Estimated by a model fitted to DFT

surrogate r2SCAN+rVV10 gives a Fm-3m Au (100)/Fm-3m Pt (100) junction a W<sub>sep</sub> of 3.4 J m-2.
surrogate r2SCAN+rVV10 predicts that an Im-3m Ra (110)/P4<sub>2</sub>/mnm RuO<sub>2</sub> (110) junction has a W<sub>sep</sub> of 2.9 J m-2.
surrogate r2SCAN+rVV10 predicts that an Imm2 Cu<sub>2</sub>GeTe<sub>3</sub> (010)/Pm-3m LaSn<sub>3</sub> (110) junction has a W<sub>sep</sub> of 1 J m-2.
surrogate r2SCAN+rVV10 gives a Fm-3m Pd (100)/I-42m Cu<sub>2</sub>CdGeTe<sub>4</sub> (103) junction (remark: this method failed a lab check: work of separation) a W<sub>sep</sub> of 2.6 J m-2.
surrogate r2SCAN+rVV10 predicts that I4/mcm Zr2Ni(101) on R-3m KPrO2(10-14) (remark: this method failed a lab check: work of separation) has a W<sub>sep</sub> of 1.1 J m-2.
surrogate r2SCAN+rVV10 predicts that a Pnma ScAlO<sub>3</sub> (001)/R-3c RhF<sub>3</sub> (01-12) junction has a W<sub>sep</sub> of 2.2 J m-2.
surrogate r2SCAN+rVV10 predicts that an I4<sub>1</sub>md NbP (103)/Pnma TiSi (210) junction has a W<sub>sep</sub> of 2.4 J m-2.
surrogate r2SCAN+rVV10 predicts that a R-3 Ba<sub>2</sub>BiSbO<sub>6</sub> (11-20)/Pnma LaYO<sub>3</sub> (001) junction has a W<sub>sep</sub> of 2.3 J m-2.
surrogate r2SCAN+rVV10 gives a Pnnm PtGe<sub>2</sub> (110)/P4/mmm Sr<sub>2</sub>Nb<sub>5</sub>O<sub>9</sub> (001) junction a W<sub>sep</sub> of 1.2 J m-2.
surrogate r2SCAN+rVV10 predicts that an I4/mcm Nb<sub>5</sub>Si<sub>3</sub> (110)/P-4m2 InGaAs<sub>2</sub> (112) [zincblende (110)] junction (remark: this method failed a lab check: work of separation) has a W<sub>sep</sub> of 2.5 J m-2.
surrogate r2SCAN+rVV10 gives a Pmmn RuB<sub>2</sub> (001)/Cmce P (010) junction (remark: this method failed a lab check: work of separation) a W<sub>sep</sub> of 2.9 J m-2.
surrogate r2SCAN+rVV10 gives a Fm-3m TiC (100)/Fm-3m CaTe (100) junction (remark: this method failed a lab check: work of separation) a W<sub>sep</sub> of 0.5 J m-2.
surrogate r2SCAN+rVV10 gives I-42d CdSnAs2(100) on Pm-3m CsAu(100) a W<sub>sep</sub> of 1 J m-2.
surrogate r2SCAN+rVV10 predicts that Pnma SrCaGe(100) on Pnma Ca2Ge(100) has a W<sub>sep</sub> of 1.5 J m-2.
surrogate r2SCAN+rVV10 predicts that a Fm-3m ScSe (100)/P2<sub>1</sub>/m Y<sub>2</sub>S<sub>3</sub> (10-1) junction (remark: this method failed a lab check: work of separation) has a W<sub>sep</sub> of 0.7 J m-2.
surrogate r2SCAN+rVV10 predicts that a Pm-3m ThRh<sub>3</sub> (100)/P-6m2 ZrTe (10-10) junction has a W<sub>sep</sub> of 2.5 J m-2.
surrogate r2SCAN+rVV10 gives a Cmcm BaPd (111)/Immm RbO (011) junction (remark: this method failed a lab check: work of separation) a W<sub>sep</sub> of 0.3 J m-2.
surrogate r2SCAN+rVV10 predicts that a Fm-3m InTe (111)/Pm-3m Ba<sub>3</sub>SnO (111) junction has a W<sub>sep</sub> of 1.6 J m-2.
surrogate r2SCAN+rVV10 predicts that a P-3m1 CaI<sub>2</sub> (0001)/Pm-3m TlBr (110) junction has a W<sub>sep</sub> of 0.2 J m-2.
surrogate r2SCAN+rVV10 gives P-6m2 NbN(10-10) on R-3m PdCoO2(01-12) a W<sub>sep</sub> of 2.6 J m-2.
surrogate r2SCAN+rVV10 predicts that a P-31m Ta<sub>2</sub>N (0001)/Pmmn CuTe (001) junction has a W<sub>sep</sub> of 2.1 J m-2.
surrogate r2SCAN+rVV10 gives a Pm-3n V<sub>3</sub>Sb (100)/P6/mmm ScB<sub>2</sub> (10-11) junction a W<sub>sep</sub> of 3.4 J m-2.
surrogate r2SCAN+rVV10 predicts that a Fd-3m YRh<sub>2</sub> (110)/Fm-3m ThSe (100) junction has a W<sub>sep</sub> of 2.8 J m-2.
surrogate r2SCAN+rVV10 predicts that a Fm-3m CoSi<sub>2</sub> (111)/P-3m1 HfTe<sub>2</sub> (0001) junction has a W<sub>sep</sub> of 0.5 J m-2.
surrogate r2SCAN+rVV10 gives a P4<sub>2</sub>/mnm RuO<sub>2</sub> (101)/Pnma Sn<sub>2</sub>S<sub>3</sub> (001) junction (remark: this method failed a lab check: work of separation) a W<sub>sep</sub> of 0.7 J m-2.
surrogate r2SCAN+rVV10 predicts that a P6<sub>3</sub>/mmc Al<sub>5</sub>C<sub>3</sub>N (0001)/Pm-3m KMgF<sub>3</sub> (100) junction has a W<sub>sep</sub> of 0.7 J m-2.
surrogate r2SCAN+rVV10 predicts that an I4/mcm Mo<sub>2</sub>B (211)/Pm-3m TbZn (100) junction has a W<sub>sep</sub> of 3.6 J m-2.
surrogate r2SCAN+rVV10 predicts that ReO<sub>3</sub> (110) with a Zn (0001) overlayer (remark: this method has passed no lab check, and failed one on pairs that react) has a W<sub>sep</sub> of 0.6 J m-2.
surrogate r2SCAN+rVV10 predicts that a Fm-3m Pt (100)/R-3c Ni<sub>3</sub>C (10-14) junction has a W<sub>sep</sub> of 4.4 J m-2.
surrogate r2SCAN+rVV10 gives BaO-ended BaTiO<sub>3</sub> (001) with a Zr (0001) overlayer (remark: this method failed a lab check: a work of adhesion's change between two substrates) a W<sub>sep</sub> of 1.5 J m-2.
surrogate r2SCAN+rVV10 predicts that a Cmcm VB (010)/P-4m2 HgCdTe<sub>2</sub> (001) [zincblende (100)] junction (remark: this method failed a lab check: work of separation) has a W<sub>sep</sub> of 2.3 J m-2.
surrogate r2SCAN+rVV10 gives a P6<sub>3</sub>/mmc Be (0001)/Pnma TcP<sub>3</sub> (100) junction (remark: this method failed a lab check: work of separation) a W<sub>sep</sub> of 2.5 J m-2.